Estimates for ideal, clean interfaces

{"compound": "Fd-3m YRh2(100) on Cmcm VB(010)", "method": "estimated r²SCAN+rVV10", "work of separation (WoS) [J/m²]": 4.4}
{"compound": "film of NdGa₂(101̄2) [P6/mmm] on LaOF(100) [P4/nmm]", "method": "estimated r²SCAN+rVV10", "remark": "this method failed a lab check: work of separation", "work of separation (WoS) [J/m²]": 1.3}
{"compound": "Pm-3n W(100) on Pm-3m LuPd(110)", "method": "estimated r²SCAN+rVV10", "work of separation (WoS) [J/m²]": 3.8}
{"compound": "film of V₃B₂(201) [P4/mbm] on Ag₃PO₄(110) [P4̄3n]", "method": "estimated r²SCAN+rVV10", "remark": "this method failed a lab check: work of separation", "work of separation (WoS) [J/m²]": 2.9}
{"compound": "film of ZrSi₂(010) [Cmcm] on ZrSi(001) [Cmcm]", "method": "estimated r²SCAN+rVV10", "work of separation (WoS) [J/m²]": 3}
{"compound": "film of Sr₂Nb₂O₇(010) [Cmc2₁] on ZnAl₂O₄(100) [Fd3̄m]", "method": "estimated r²SCAN+rVV10", "work of separation (WoS) [J/m²]": 1.2}
{"compound": "film of ZrIr₃(110) [Pm3̄m] on TiAl(101) [P4/mmm]", "method": "estimated r²SCAN+rVV10", "work of separation (WoS) [J/m²]": 5.3}
{"compound": "film of YZn(100) [Pm3̄m] on MgAl₂O₄(100) [Fd3̄m]", "method": "estimated r²SCAN+rVV10", "remark": "this method failed a lab check: work of separation", "work of separation (WoS) [J/m²]": 2.5}